compound & symmetry & case & theory & remark & result \\
\hline
P6/mmm TaB2(0001) on I41/amd HfSiO4(101) & - & - & ML-r²SCAN+rVV10 with HSE06 band edges & this method failed a lab check & Schottky barrier height for electrons 3.13 eV \\
Ba2CdP & Pmmn & - & ML-r²SCAN, quasi-harmonic to first order & - & average linear CTE at room temperature (r2SCAN) 17.6 ppm/°C \\
TlVO3 & Pnma & - & ML-r²SCAN+U & without LO-TO splitting & highest optical phonon frequency at Γ 989 cm^-1 \\
TmN0.14O1.29/SiGe insulator-semiconductor interface & - & - & ML-r²SCAN with hybrid band edges & a learned potential made the glass; this method failed a lab check; 4f levels left out & electron tunneling barrier 1.91 eV \\
orthorhombic Mg2PdB3 & Cmcm & - & ML-r²SCAN & - & formation energy per atom -0.26 eV/atom \\
orthorhombic La6Zn5Sb & Cmmm & - & ML-r²SCAN & - & bulk elastic modulus 50.8 GPa \\
a-Si-K-B-O (cation ratio Si:K:B = 65:22:13) & - & - & ML-r²SCAN+rVV10 & a learned potential made the glass & elastic modulus (E) 39.0 GPa \\
Ga0.25Al0.75P/AlP heterostructure on Al0.1875Ga0.8125P(001) & - & - & ML-HSE06 with spin–orbit coupling & this method failed a lab check & conduction-band offset (AlP minus Al0.75Ga0.25P) -0.15 eV \\
Pb(111) on top of ZnF2(110) & - & - & ML-r²SCAN+rVV10 & this method failed a lab check & work of separation W_sep 0.43 J/m^2 \\
a-Te-W-O (cation ratio Te:W = 74:26) & - & - & ML-r²SCAN with HSE06's shift & a learned potential made the glass; this method failed a lab check & estimated Tauc band gap 3.53 eV \\
rhombohedral SrCd(SeO4)2 & R-3 & - & ML-r²SCAN & without LO-TO splitting & highest optical phonon frequency at Γ 899 cm^-1 \\
In4SnTe4 & I-4 & at 300 K & ML-r²SCAN+rVV10 & - & κ_L (isotopically pure) 2.78 W/(m·K) \\
rhombohedral Ta6Co6Si & R-3m & - & ML-r²SCAN & - & direction-averaged coefficient of linear thermal expansion (CLTE) at room temperature 7.3 ppm/°C \\
cubic Dy12Sn4B3C & Im-3m & (310) surface & ML-r²SCAN & - & surface energy γ 1.31 J/m^2 \\
amorphous zinc-antimony-tellurium-selenium (14 at.% Zn, 17 at.% Sb, 53 at.% Te and 16 at.% Se) & - & - & ML-r²SCAN+rVV10 & a learned potential made the glass & mass density 5.56 g/cm^3 \\
monoclinic ordered CuFeSe1.5S0.5 & C2 & O_{S} defect, under the most favorable growth conditions for the defect & ML-r²SCAN with HSE06 band edges & further charges may be stable & defect formation energy at mid-gap 0.95 eV \\
La impurity in Pt at T = 550 K & - & - & ML-r²SCAN & - & free energy of grain boundary segregation -1.41 eV \\
a-Te-Bi-O (cation ratio Te:Bi = 63:37) & - & - & ML-r²SCAN+rVV10 & a learned potential made the glass & elastic modulus (E) 41.3 GPa \\
DyInO3 & Pnma & (121) surface, from the bulk band edges & ML-HSE06 & 4f levels left out & valence band maximum below the vacuum level 7.40 eV \\
trigonal InYTe2 & P-3m1 & - & ML-r²SCAN+rVV10 & - & formation energy per atom -1.12 eV/atom \\
triclinic Fr2Sr14Ge3Te9 & P1 & (100) surface & ML-r²SCAN+rVV10 & - & surface energy γ 0.51 J/m^2 \\
a-(Bi0.52Al0.48)2O3 & - & - & ML-r²SCAN+rVV10 & a learned potential made the glass & elastic modulus (E) 72 GPa \\
La & P63/mmc & dilute Sn solute & ML-r²SCAN & - & dissolution energy from the elemental solute -1.78 eV \\
RuMo2Se4 & P1 & Mo on Se's site & ML-HSE06 & further charges may be stable & ε(0/+1) − E_v 0.41 eV \\
amorphous Al34Sn29Zn27Hf10 oxide & - & - & ML-r²SCAN+rVV10 & a learned potential made the glass & elastic modulus (E) 131 GPa \\
tetragonal Cs2Ca2BiSb & P4mm & - & ML-r²SCAN+rVV10 & without LO-TO splitting & highest optical phonon frequency at Γ 191 cm^-1 \\
rhombohedral Y2(CN2)3 (yttrium cyanamide) & R-3c & Ca_{Y} defect & ML-r²SCAN with HSE06 band edges & further charges may be stable & ε(-1/0) − E_v 1.18 eV \\
trigonal AgScSe2 & P-3m1 & H_{i} defect, under the most favorable growth conditions for the defect & ML-r²SCAN with HSE06 band edges & further charges may be stable & defect formation energy at mid-gap 1.96 eV \\
triclinic MgAlCr3Ge3PbO15 & P-1 & - & ML-r²SCAN & - & electronic part of the relative permittivity at the r²SCAN level 4.31 \\
a-Si-Zr-Al-Zn-O (cation ratio Si:Zr:Al:Zn = 32:32:19:17) & - & - & ML-r²SCAN & a learned potential made the glass & static dielectric constant 11.2 \\
a-Ti-Al-O (cation ratio Ti:Al = 57:43) & - & - & ML-r²SCAN with HSE06's shift & a learned potential made the glass; this method failed a lab check & estimated Tauc band gap 4.15 eV \\
Ti4Nb9Te2Pd2Pt & Cmmm & - & ML-r²SCAN & - & estimated band gap 0.00 eV \\